Estimated by a model fitted to DFT

formula	case	method	migration barrier [eV]
AlN	interstitially diffusing P with charge +3, wurtzite	estimated r2SCAN	1.58